Properties predicted by machine learning for materials that may not exist:

Calculations on the (100) CaAgSi$_2$ surface (Pnma) with ML-RPBE yield an OOH adsorption energy (RPBE) of 1.82 eV.
Calculations on a neutral V$_{\mathrm{Pt}}$ center in La$_3$Pt$_2$Al$_9$ (Imm2) (Pt-rich chemical potentials) with ML-r2SCAN yield an E$_f$ of 3.57 eV.
Calculations on Sb$_2$Te(0001) (P$\bar{3}$m1) covered by SrAgP(10$\bar{1}$2) (P6$_3$/mmc) with ML-r²SCAN+rVV10 (remark: this method failed a lab check) yield an ideal work of separation of 0.76 J m⁻².
Calculations on Hf$_4$Cr$_8$P$_4$C$_3$N (Amm2) with ML-r2SCAN yield a plasma energy ħω_p of 1.52 eV.